This document contains no calculations or measurements, only machine-learned estimates of what each named method would give. Some random noise has been added.

For reference, the ML-r2SCAN+rVV10 relaxed work of adhesion for a layer of Rh(111) on a substrate of MgO(110) with 4.0 atoms/nm² of nitrogen sandwiched between them (remark: this method failed a lab check: a work of adhesion's change between two substrates) is 1.4 J/m2.
The entry for a substitutional Au impurity at the Ge site next to a substitutional H impurity at the Ge site (Au_Ge–H_Ge) in zinc-blende SiGe (alloy with ordered site occupancy) records the ML-DFT-HSE06 binding energy (positive if they attract) (between neutral defects) as about 1.1 eV.
The segregation energy per atom (most stable interface position minus a position inside the semiconductor) for an extra hydrogen atom between lattice sites at the junction of Li and Si(001) (remark: an idealized interface), according to ML-DFT-r2SCAN, is -1.68 eV.
The ML-DFT-r2SCAN number for the segregation energy (negative when the best interface site is more stable than a site inside the semiconductor) of phosphorus on the Si sublattice at the junction of Er and Si(110) (remark: an idealized interface) is -1.13 eV.
Note that the ML-DFT-HSE06 binding energy of the complex for neutral pair from neutral constituents (> 0 is attractive) for the Li<sub>i</sub>-La<sub>Si</sub> complex in zinc-blende Si<sub>0.5</sub>Ge<sub>0.5</sub> (No. 216, ordered arrangement of the alloy atoms) is 1.81 eV.
Evaluating the impurity-modified work of separation for Au(111) in contact with baddeleyite-structured HfO$_2$($\bar{1}$11) across an interface containing 2.3 atoms of sulfur per square nanometre (remark: this method failed a lab check: a work of adhesion's change between two substrates) with ML-r2SCAN+rVV10 gives about 0.6 J/m2.
With the ML-DFT-HSE06 functional, the interstitial-to-cluster binding energy for an extra carbon atom between lattice sites trapped by the C2V complex in diamond-cubic germanium (#227) (remark: all defects neutral) works out to 5.17 eV.
At the ML-DFT-HSE06 level, the E_bind (energy released on pairing) for neutral defects for Li on Si's site next to interstitial C in 3C-SiC (F-43m) is about 3.64 eV.
Note that the ML-r2SCAN+rVV10 work of separation (relaxed separated slabs minus the joined interface, per unit area, with the impurity on its preferred side) for the Al(001)-on-TaSi$_2$(0001) interface carrying 5.1 atoms of carbon per square nanometre (remark: this method has passed no lab check, and failed one on pairs that react) is 2.5 J/m2.
The ML-r2SCAN+rVV10 data give the interfacial work of separation for the CuZn(110)-on-Zr-terminated Zr$_2$SnC(0001) interface carrying 1.2e15 atoms/cm² of magnesium (remark: this method has passed no lab check, and failed one on pairs that react) as 2.6 J/m2.
Density functional theory with ML-DFT-HSE06 puts the binding energy (positive if they attract) (between neutral defects) for N on O's site next to P on Al's site in α-Al2O3 (R-3c) at about 6.5 eV.
Entry for a single manganese interstitial located at the Si(001)/amorphous SiO$_2$ boundary (remark: an idealized interface; a learned potential made the glass): ML-DFT-r2SCAN segregation energy per dopant atom = -0.2 eV.
For a system consisting of the Ru-Ag pair (Ru_i–Ag_B) in zinc-blende BAs, the ML-DFT-HSE06 association energy (neutral pair from neutral constituents, energy released on pairing) is about 2.74 eV.
ML-DFT-r2SCAN dopant segregation energy (best interface site relative to the semiconductor interior, negative if the interface is preferred) for the CoSi$_2$/Ge(001) heterointerface hosting aluminum on a host lattice site (remark: an idealized interface): about -0.64 eV.
